ML estimates for materials that may not exist (not simulated directly):

W3Mn2GeC4 (space group P63/mmc), (10-12) surface; ML-r2SCAN meta-GGA; work function: 4.5 eV
cubic HfO₂(110)/As₂Te₃(001) junction; ML-r2SCAN+rVV10 with HSE06 band edges; band offset VBM(HfO₂) − VBM(As₂Te₃): -2.5 eV
La₂Ge₃N₄ (space group P-42₁m); ML-HSE06 hybrid DFT; clamped-ion dielectric permittivity ε(∞): 7.6
Bi in hcp Co at 700 K; ML-r2SCAN meta-GGA; free energy of grain boundary segregation: -1.0 eV
C₁₆H₂₂N₈NiO₁₀ (space group P-1); ML-HSE06 hybrid DFT; predicted E_g: 3.9 eV
SrZnSi₂O₆ (space group C2/c); ML-r2SCAN+U; bulk modulus B: 111 GPa
NbNiRu (space group Pnma); ML-r2SCAN, quasi-harmonic to first order; direction-averaged linear expansion coefficient α_L(300 K) computed with the r2SCAN functional: 8 ppm/°C
Sc2CuO4 (space group Cmce); ML-r2SCAN meta-GGA; electron effective mass m*: 2.1 m₀
La₉B₃As₄P₈S₉ (space group P-1); ML-r2SCAN+rVV10; electron effective mass m*: 1.0 m₀
amorphous As57In9Se34; ML-r2SCAN with HSE06's shift (remark: a learned potential made the glass; this method failed a lab check); predicted E_Tauc: 1.1 eV
Al2O3 (space group R-3m), (01-12) surface; ML-RPBE; RPBE-calculated nitrogen adsorption energy ΔE_N*: 2.4 eV
GdInSe2 (space group Amm2); ML-r2SCAN and r2SCAN+rVV10; clamped-ion dielectric permittivity ε(∞): 16
(WO₃)₀.₄₀₅(In₂O₃)₀.₁₇(SiO₂)₀.₂₈₈(Ga₂O₃)₀.₁₃₇ glass; ML-r2SCAN with HSE06's shift (remark: a learned potential made the glass; this method failed a lab check); predicted E_Tauc: 4.2 eV
SBr₂ (space group Aea2); ML-HSEsol; ΔE_f: 0.0 eV atom⁻¹
Si₃N₄ (space group P6₃/m), aluminum substituting for silicon; ML-PBE0 (remark: further charges may be stable); E(-1/0) - E_VBM: 0.8 eV
lithium scandium hafnium nitride (Li₂ScHfN₃) (space group R3m); ML-HSE06, on the structure from r2SCAN; ion-clamped dielectric constant from the HSE06 hybrid functional: 6.8